Predictions of a model fitted to DFT for real and hypothetical materials:

Crystal, Symmetry, Functional, Remark, Maximum zone-center phonon frequency (no LO-TO splitting) [cm-1]
Gd2GeO5, "Pmma, no. 51", ML-PBEsol, without LO-TO splitting, 791